non-crystalline Sb–Te–Se (32 at.% Sb, 20 at.% Te and 48 at.% Se) by ML-r²SCAN+rVV10 (remark: a learned potential made the glass) -> modulus of elasticity 20.0 GPa
amorphous Al0.9Sc0.1O1.5 on InAlAs2 by ML-r²SCAN with hybrid band edges (remark: a learned potential made the glass; this method failed a lab check) -> conduction band offset (CBO, Al0.9Sc0.1O1.5 relative to InAlAs2) 1.98 eV
TiTa2O6 (P6_3/mcm, hexagonal) by ML-r²SCAN -> bulk modulus B 220 GPa
non-crystalline AlSnInGaOx (Al:Sn:In:Ga = 43:25:23:9) by ML-r²SCAN+rVV10 (remark: a learned potential made the glass) -> mass density 5.29 g/cm3
amorphous Al63Zr25Ti12 oxide by ML-r²SCAN+rVV10 (remark: a learned potential made the glass) -> modulus of elasticity 147 GPa
KNaSi10O21 (P2/c), (010) surface, from the bulk band edges by ML-r²SCAN -> ionization energy 7.60 eV
GdSi/β-Ga2O3(-201) by ML-r²SCAN -> interfacial energy -4.09 J/m2
crystalline Ni3Mo on a HfSiO4 substrate, with 4.5 O/nm² at the interface by ML-r²SCAN (remark: a learned potential made the glass) -> work of separation with slabs frozen at the interface geometry 1.61 J/m2